Output of a DFT surrogate for possibly hypothetical materials

When Cd3V2O8 in P21/c is calculated with ML-DFT (r2SCAN), the average linear thermal expansivity at T = 300 K is 8 ppm/K.
We ran ML-r²SCAN+rVV10 with HSE06 band edges on a cubic ZrN(100) contact to orthorhombic BaMgF4(010) (remark: this method failed a lab check) and found that its n-type Schottky barrier is 1.0 eV.
We ran ML-DFT (r2SCAN) on largely disordered BeW on amorphous ZrO2 (remark: a learned potential made the glass; this method failed a lab check) and found that its effective gate work function φ_m,eff is 3.9 eV.
When Ba3LaAlSiO8 in Pc, monoclinic is calculated with ML-r²SCAN0, the static dielectric constant ε_0 is 16.
When the (110) surface of ZnCdNiF6 in Pmmm is calculated with ML-r²SCAN+rVV10, the ionization energy is 7.5 eV.
When monolayer InSe on TiTe2 is calculated with ML-r²SCAN+rVV10 with HSE06 band edges (remark: this method failed a lab check), the n-type Schottky barrier is 0.9 eV.
We ran ML-DFT (r2SCAN) on the (101) surface of Sr5Sn2O9 in P42/mnm, tetragonal and found that its ionization energy is 4.5 eV.
We ran ML-r²SCAN+rVV10 on amorphous Si37Hf36B27 oxynitride with 63% N (remark: a learned potential made the glass) and found that its Young's modulus is 147 GPa.
When a neutral vacant barium site (Va_Ba) in BaLuHO2 in Imma, orthorhombic (in the barium-rich limit) is calculated with ML-DFT (r2SCAN), the formation energy is 6.3 eV.
We ran ML-DFT (r2SCAN) on the (10-13) surface of CsRb2LaNb2O8 in P-3m1, trigonal and found that its γ_surf is 0.5 J/m^2.
When the (100) surface of Cd2BeTe3 in Cmc21, orthorhombic is calculated with ML-RPBE, the RPBE ΔE_ads(*H) is 1.7 eV.
When TaAg3Si in Cmcm, orthorhombic is calculated with ML-DFT (r2SCAN), the predicted E_gap is 0.0 eV.
When the (010) surface of Na2CoSnO4 in Pc (from the bulk band edges) is calculated with ML-hybrid DFT (HSE06), the ionization energy is 5.4 eV.
We ran ML-PBEsol + spin-orbit coupling on InGeTe2 in R-3m and found that its ρ(300 K) is 41 micro-ohm cm.
When Cs3YAc2O6 in C2/m is calculated with ML-DFT (r2SCAN), the static dielectric constant ε_0 is 22.
We ran ML-r²SCAN with HSE06 band edges on Cu3Se2 on InAlAs2(001) (remark: this method failed a lab check) and found that its n-type Schottky barrier is 0.7 eV.